Formula	Symmetry	Theory	Static dielectric constant
SrHf(AsO$_4$)$_2$	P2$_1$	ML-r2SCAN+U and HSE06	10.4
CsSr4YAs4	Pmc21	ML-r2SCAN meta-GGA	13.9